Surrogate-model predictions

Compound & Method & Remark & Result \\
\hline
Fm-3m TiC(100) on Fm-3m PtIn2(110) & surrogate r²SCAN+rVV10 & - & work of separation (WoS) 1.72 J m⁻² \\
C2/m TiO(001) on Pbcn Mo$_2$C(111) & surrogate r²SCAN+rVV10 & - & work of separation (WoS) 3.06 J m⁻² \\
Fd$\bar{3}$m LaRh$_2$(110) on F$\bar{4}$3m CdSe(110) & surrogate r²SCAN+rVV10 & this method failed a lab check: work of separation & work of separation (WoS) 1.81 J m⁻² \\
P-6m2 WC(10-10) on R-3m PdCoO2(0001) & surrogate r²SCAN+rVV10 & - & work of separation (WoS) 5.14 J m⁻² \\
Li(110) on Ti-ended Ti3SiC2(0001) (312 MAX structure) & surrogate r²SCAN+rVV10 & this method has passed no lab check, and failed one on pairs that react & interfacial cleavage energy 1.92 J m⁻² \\
Pm$\bar{3}$m LaZn(110) on P6$_3$/mmc Ti$_3$AlC$_2$(0001) & surrogate r²SCAN+rVV10 & - & work of separation (WoS) 2.7 J m⁻² \\
P2$_1$/m Pt$_6$Si$_5$(001) on Fm$\bar{3}$m AcH$_2$(111) & surrogate r²SCAN+rVV10 & - & work of separation (WoS) 2.39 J m⁻² \\
Cmcm BaPd(010) on Pm$\bar{3}$n V$_3$Sb(100) & surrogate r²SCAN+rVV10 & - & work of separation (WoS) 1.49 J m⁻² \\
P31c Ge3N4(10-10) on P63/m Ba4Ta2O9(10-10) & surrogate r²SCAN+rVV10 & - & work of separation (WoS) 1.12 J m⁻² \\
Fm$\bar{3}$m Pb(100) on P6$_3$/mmc Cd(0001) & surrogate r²SCAN+rVV10 & - & work of separation (WoS) 0.89 J m⁻² \\
Fd$\bar{3}$m HfMo$_2$(100) on R$\bar{3}$m Sb(0001) & surrogate r²SCAN+rVV10 & - & work of separation (WoS) 2.81 J m⁻² \\
P4/mcc NbTe$_4$(100) on P6$_3$/mmc Be(0001) & surrogate r²SCAN+rVV10 & - & work of separation (WoS) 0.5 J m⁻² \\